Surrogate-model predictions

When Hf on Ga's site next to interstitial Fe in wurtzite GaN (P63mc) is calculated with ML-HSE06, the binding energy (positive if they attract) (Hf_Ga(+1) + Fe_i(+2) → Hf_Ga–Fe_i(+3)) is -0.86 eV.
We ran ML-r2SCAN on gallium migration by the vacancy mechanism in ZrN (Fm-3m) (rock-salt, on Zr's site, paired with a vacancy of Zr) and found that its activation energy for migration is 3.81 eV.
We ran ML-HSE06 on a Li_i interstitial beside a Mo_Ga substitution in β-Ga2O3 (remark: shallow levels aren't counted) and found that its (+2/+1) level measured from the valence band maximum is 2.72 eV.
We ran ML-r2SCAN on the +2 state of Se in interstitial configuration in fluorite CaF2 and found that its hopping barrier for long-range diffusion is 1.38 eV.
When the Cu interstitial, q = -1 in hexagonal La2O3 is calculated with surrogate r2SCAN, the migration barrier is 0.82 eV.
When interstitial In diffusion in HfO2 (P21/c) (monoclinic, charge +1) is calculated with ML-r2SCAN, the migration barrier is 2.2 eV.
When Ba migration by the vacancy mechanism in Ge (Fd-3m) (diamond-cubic, on Ge's site, paired with a vacancy of Ge, charge +2) is calculated with ML-estimated r2SCAN, the diffusion barrier is 2.35 eV.
We ran ML-estimated r2SCAN on mobile interstitial Br in charge state +1 in BAs (F-43m) (zinc-blende) and found that its kinetic barrier to long-range diffusion is 1.77 eV.
We ran ML-estimated HSE06 on a single Co interstitial and interstitial H on neighbouring sites in silicon (remark: shallow levels aren't counted) and found that its transition level below conduction band (+2/0) is 1.08 eV.
When substitutional Nb on the Ga sublattice next to Te in place of one P atom in zinc-blende GaP (F-43m) is calculated with ML-estimated HSE06, the stabilization energy of the pair in Nb_Ga(0) + Te_P(+1) → Nb_Ga–Te_P(+1) is 0.42 eV.
We ran surrogate HSE06 on the S_C substitutional defect as a nearest neighbour of In occupying one C site in C (Fd-3m) and found that its binding energy at E_F = mid-gap is 2.63 eV.
When the 1NN complex of Ga substituting for S with the Na_i defect in molybdenite (MoS2) (P63/mmc) is calculated with surrogate HSE06, the pair binding energy for a Fermi level at the conduction band's bottom is 0.56 eV.
When the N_C-Cl_i pair in 4H-SiC is calculated with estimated HSE06, the E_B (neutral) is 2.64 eV.
We ran ML-estimated HSE06 on a complex of substitutional germanium on the oxygen sublattice and a lithium atom occupying a germanium site in rutile GeO2 (P42/mnm) and found that its binding energy (positive if they attract) (Ge_O(+4) + Li_Ge(0) → Ge_O–Li_Ge(+4)) is 7.33 eV.
We ran estimated HSE06 on Al on Zn's site next to interstitial Li in ZnTe (F-43m) and found that its association energy for Al_Zn(+1) + Li_i(+1) → Al_Zn–Li_i(+2) is -0.34 eV.
When Ge in interstitial configuration in charge state +4 in Y3Al5O12 (Ia-3d) (garnet) is calculated with ML-HSE06, the diffusion barrier is 1.53 eV.
We ran surrogate HSE06 on an interstitial Ni atom and one Y atom in place of a host In atom on neighbouring sites in bixbyite In2O3 (remark: shallow levels aren't counted) and found that its thermodynamic charge transition level (+1/0) from the valence band is 2.44 eV.
We ran ML-estimated HSE06 on a single H interstitial paired with an extra N atom between lattice sites at nearest-neighbour distance in w-AlN and found that its binding energy with pair and constituents neutral is 3.86 eV.
We ran surrogate HSE06 on the nearest-neighbour configuration of the F-on-O substitution and Lu on the Be sublattice in wurtzite BeO and found that its complex binding energy for total charge +2 is -0.41 eV.
When the V_O-K_i complex in MgO (Fm-3m) is calculated with surrogate HSE06 (remark: shallow levels aren't counted), the ε(+2/+1) − E_V is 2.95 eV.
We ran ML-HSE06 on Sn in place of one Ga atom paired with Zr substituting for Ga in GaSb-I and found that its binding energy for all-neutral constituents is -0.17 eV.
We ran ML-HSE06 on interstitial Co next to interstitial Cu in alpha-Al2O3 (R-3c) and found that its stabilization energy of the pair in Co_i(-1) + Cu_i(+1) → Co_i–Cu_i(0) is 1.58 eV.
When the 1NN complex of a single Cl atom replacing O with Ni on the Zr sublattice in monoclinic ZrO2 is calculated with ML-predicted HSE06 (remark: shallow levels aren't counted), the transition level above valence band (0/-1) is 1.51 eV.
When a defect pair of an interstitial vanadium atom and a substitutional In impurity at the Zn site in B4 zinc oxide is calculated with estimated HSE, the binding energy Eb (energy cost of separating the pair) for (In_Zn–vanadium_i)••• formed from In_Zn• + vanadium_i•• is -1.04 eV.
We ran estimated HSE06 on the nearest-neighbour configuration of one Ge atom in place of a host Y atom and an extra C atom between lattice sites in bixbyite Y2O3 and found that its binding energy, neutral complex from neutral partners is 2.46 eV.
When Be substituting for Si next to Sr substituting for Si in orthorhombic Si2N2O is calculated with surrogate HSE06 (remark: shallow levels aren't counted), the ε(+2/+1) − E_V is 0.06 eV.
We ran ML-estimated HSE06 on Ge on Si's site next to interstitial vanadium (V, which isn't a vacancy) in beta-Si3N4 (P63/m) (remark: shallow levels aren't counted) and found that its charge-state transition level (-1/-2) under the CBM is 0.63 eV.
When Ti on the B site beside Nb in place of one B atom in h-BN (P63/mmc) is calculated with surrogate HSE06 (remark: shallow levels aren't counted), the +1/0 charge-state transition energy above the VBM is 2.86 eV.
When F at a site normally held by O with one Sr atom in place of a host Zr atom as its nearest neighbour in zircon, ZrSiO4 is calculated with ML-estimated HSE06 (remark: shallow levels aren't counted), the distance of the +1/-1 level below the conduction band is 5.64 eV.
When La replacing a Ti atom paired with Y at a Ti site in anatase TiO2 (I41/amd) is calculated with surrogate HSE06 (remark: shallow levels aren't counted), the E_C − ε(+2/+1) is 2.86 eV.
We ran surrogate HSE06 on a vacancy of Zr next to interstitial Fe in HfZrO4 (Pc) (an ordered alloy) and found that its pair binding energy (v_Zr(-4) + Fe_i(+1) → v_Zr–Fe_i(-3)) is 2.46 eV.
We ran ML-estimated HSE06 on an empty Si lattice site as a nearest neighbour of one Fe atom in place of a host Si atom in α-quartz SiO2 (remark: shallow levels aren't counted) and found that its ε(0/-1) referenced to the valence band edge is 2.37 eV.